These calculated values have been blurred a little, so none is exact

Crystal & System & Functional & Transition level above valence band (-1/-3) [eV] \\
\hline
ferroelectric orthorhombic HfO$_2$ & complex of a Sr-on-Hf substitution and a Sc-on-Hf substitution & approximate HSE06 & 1.4 \\